- Zr3MnBi (C2/m): ML-r²SCAN mean imaginary dielectric constant ε₂ due to interband transitions at wavelengths of 800 to 2500 nm 36.8
- Mg3RhAg2 (P4/mmm): ML-r²SCAN width of the photon-energy range with hyperbolic dispersion 0.000 eV
- Cr6CoPt5 (P42/mcm): ML-r²SCAN DOS at E_F 0.79 per eV per atom
- AgZnInTe3 (Cm), Zn on the Ag site (Zn_Ag), under the most favorable growth conditions for the defect: ML-r2SCAN+rVV10 with HSE06 band edges (remark: further charges may be stable) defect formation energy ΔH_D,q (q = 0, E_F = E_V) 0.88 eV
- CrNi15Sn4 (P4/mmm): ML-r²SCAN R(450 nm) 55.1 %
- Si7In6 (R-3m): ML-r²SCAN volume-normalised absorption cross-section of a small spherical particle in water over 400–700 nm 8.51 μm²/μm³
- Ce7Pr4Sm4ClO32 (P-1): ML-r2SCAN+U (remark: 4f moments left out) net magnetization 0.000 μB per atom
- Mg3Ti4O8 (P1): ML-r2SCAN+U Young modulus 230 GPa
- CePtGe2 (Immm): ML-r²SCAN mean imaginary dielectric constant ε₂ due to interband transitions at wavelengths of 800 to 2500 nm 28.5
- Ag2CoVO4 (Fddd): ML-r2SCAN+rVV10 shifted to the HSE06 gap direct-transition absorption onset at α = 10 × 10⁴ cm⁻¹ 2.70 eV
- Zr2InAs (Amm2): ML-r²SCAN DOS(E_F) 0.357 per eV per atom
- GeNbTe6 (P-1): ML-r²SCAN imaginary part of the interband dielectric function at 5 eV 8.11
- YCaVPt2 (I-4m2): ML-r²SCAN Debye sound velocity v_D 2.18 km/s
- RbBaFe3F10 (Pnma): ML-r2SCAN+U shifted to the HSE06 gap theoretical maximum power conversion efficiency of a 0.5 μm thick solar cell from direct absorption 5.0 %
- Fr3Cs2Al5O10 (P-1): ML-r²SCAN m_e*[001] 0.39 m_0
- C18H16Cl2N2O10 (P-1): ML-r2SCAN+rVV10 m_h* (DOS) 8.9 m_0